ML-r2SCAN+rVV10 with HSE06 band edges gives Fm-3m Mg2Ge(110) on P4/nmm WO3(001) a valence band lineup (Mg2Ge measured from WO3) of 2.38 eV.
ML-r2SCAN+rVV10 with HSE06 band edges predicts that a trigonal HfS2(0001)/rhombohedral NdAlO3(01-12) junction (remark: 4f levels left out) has a valence band lineup (HfS2 measured from NdAlO3) of -0.08 eV.
ML-r2SCAN+rVV10 with HSE06 band edges predicts that a tetragonal PrSF(001)/4H-CdBr2(0001) [4H polytype] junction (remark: 4f levels left out) has a valence band lineup (PrSF measured from CdBr2) of 1.13 eV.
ML-r2SCAN+rVV10 with HSE06 band edges predicts that a cubic SrO(100)/trigonal SrMg2Bi2(0001) junction has a valence band lineup (SrO measured from SrMg2Bi2) of -3.55 eV.